Surrogate-model predictions

the cubic Na(110)/trigonal La2O2S(0001) interface was studied in ML-predicted r2SCAN+rVV10 (remark: this method failed a lab check: work of separation), where its work of separation (WoS) equals 0.39 J/m^2.
Within ML-predicted r2SCAN+rVV10, P63/mmc Ti(0001) on Pnma Ru2Si(001) is found to have a work of separation (WoS) of 5.5 J/m^2.
Within ML-predicted r2SCAN+rVV10, the monoclinic Ni3Sn4(001)/orthorhombic FeB(210) interface is found to have a work of separation (WoS) of 2.52 J/m^2.
Fm-3m HfB12(100) on Im-3m W(100) was studied in ML-predicted r2SCAN+rVV10, where its work of separation (WoS) equals 5.98 J/m^2.